Machine-learning estimates, not calculations

Ce(001) on Hf-ended HfB2(0001)
functional: ML-predicted r²SCAN+rVV10
remark: this method has passed no lab check, and failed one on pairs that react
work of separation: 2.9 J/m²